A machine-learned model estimated all of the following values to approximate the stated functional; they are not calculations or measurements. Some random noise has been added.

The ML-r2SCAN functional places the interfacial dopant segregation energy for Al substituting for Si sitting between the YGa6 film and the Si(001) surface (remark: an idealized interface) at -0.94 eV.
ML-HSE06 | the centre in zinc-blende ZnS resulting from the capture of the Cr interstitial by the V_S defect (remark: all defects neutral) | pairwise binding energy | about 2.63 eV
ML-r2SCAN energy of segregation (dopant at the optimal interface site minus dopant in the semiconductor) for the amorphous Hf0.6Mg0.4O1.6/Si(001) interface with a single Ti interstitial (remark: an idealized interface; a learned potential made the glass): -0.67 eV.
Within ML-r2SCAN, the segregation energy for substitutional Sn at the junction of TaGe2 and Si(001) (remark: an idealized interface) comes to about -0.3 eV.
For reference, the ML-r2SCAN relaxed separation work for an overlayer of Ti(0001) on Ga-ended Ti2GaC(0001) (211 MAX structure) with 5.3 atoms/nm² of N at the buried interface (remark: not checked against measurements) is about 3.2 J/m2.
For the interface segregation energy (lowest-energy interface site minus semiconductor bulk site) of one Cr atom in an interstitial position located at the SiGe(001)/amorphous Y2O3 boundary (remark: an idealized interface; a learned potential made the glass), ML-r2SCAN yields -1.3 eV.
